Surrogate-model predictions

- Au(111) (Fm-3m) deposited on Ac(111) (Fm-3m): ML-predicted r2SCAN+rVV10 W_sep 2.77 J/m2
- Pm-3m FeCo(110) on P42/mnm SnO2(110): ML-predicted r2SCAN+rVV10 (remark: this method failed a lab check: work of separation) W_sep 1.9 J/m2
- Au(001) in contact with tetragonal zirconia-structured HfO2(001): ML-predicted r2SCAN+rVV10 (remark: this method failed a lab check: a work of adhesion's change between two substrates) W_sep 0.66 J/m2
- CoSn2(101) (I4/mcm) deposited on CrB(111) (Cmcm): ML-predicted r2SCAN+rVV10 W_sep 2.34 J/m2
- YZn(100) (Pm-3m) deposited on Co2Si(100) (Pnma): ML-predicted r2SCAN+rVV10 W_sep 4.37 J/m2
- Pt3Ge(112) (I4/mcm) deposited on Ir(110) (Fm-3m): ML-predicted r2SCAN+rVV10 W_sep 4.37 J/m2
- TaS2(0001) (P63/mmc) deposited on ThRh3(111) (Pm-3m): ML-predicted r2SCAN+rVV10 W_sep 2.37 J/m2
- ZrPtGe(001) (Pnma) deposited on NiSb(0001) (P63/mmc): ML-predicted r2SCAN+rVV10 W_sep 4.08 J/m2
- Pm-3m LuMg(100) on I4/mcm Nb5Si3(100): ML-predicted r2SCAN+rVV10 W_sep 3.33 J/m2
- V3Sb(110) (Pm-3n) deposited on Mo3Te4(11-20) (R-3): ML-predicted r2SCAN+rVV10 W_sep 2.97 J/m2
- LaCuO3(11-20) (R-3c) deposited on CdF2(110) (Fm-3m): ML-predicted r2SCAN+rVV10 (remark: this method failed a lab check: work of separation) W_sep 1.17 J/m2
- YMg(100) (Pm-3m) deposited on Ba3SnO(110) (Pm-3m): ML-predicted r2SCAN+rVV10 W_sep 0.86 J/m2
- C2/m Sr2Ru3O10(100) on P63/mmc Zr3Al3C5(0001): ML-predicted r2SCAN+rVV10 W_sep 3.22 J/m2
- SrRuO3(100) (Pnma) deposited on PtIn2(110) (Fm-3m): ML-predicted r2SCAN+rVV10 W_sep 1.53 J/m2
- P6/mmm TiB2(10-12) on Pnma PtSi(100): ML-predicted r2SCAN+rVV10 W_sep 3.55 J/m2
- W(110) in contact with Sn-ended CaSnO3(010): ML-predicted r2SCAN+rVV10 (remark: this method failed a lab check: a work of adhesion's change between two substrates) W_sep 3.15 J/m2
- Nb(110) on TiSi(210) (FeB structure): ML-predicted r2SCAN+rVV10 (remark: this method has passed no lab check, and failed one on pairs that react) W_sep 3.68 J/m2
- LaH2(110) (Fm-3m) deposited on Nb(111) (Im-3m): ML-predicted r2SCAN+rVV10 W_sep 2.14 J/m2
- TiAl(110) (P4/mmm) deposited on AlInN2(110) (Pmc21) [wurtzite (10-10)]: ML-predicted r2SCAN+rVV10 (remark: this method failed a lab check: work of separation) W_sep 2.46 J/m2
- AlInAs2(100) (P-4m2) [zincblende (110)] deposited on SrTiO3(100) (Pm-3m): ML-predicted r2SCAN+rVV10 W_sep 1.03 J/m2
- CdS(110) (F-43m) deposited on ZnCl2(010) (Pna21): ML-predicted r2SCAN+rVV10 W_sep 0.6 J/m2
- YNi2(111) (Fd-3m) deposited on Ga(100) (Cmce): ML-predicted r2SCAN+rVV10 W_sep 3.31 J/m2
- MnPt(101) (P4/mmm) deposited on TiIr3(111) (Pm-3m): ML-predicted r2SCAN+rVV10 W_sep 4.83 J/m2
- Hf(0001) in contact with Al-ended LiAlO2(101): ML-predicted r2SCAN+rVV10 (remark: this method failed a lab check: a work of adhesion's change between two substrates) W_sep 2.36 J/m2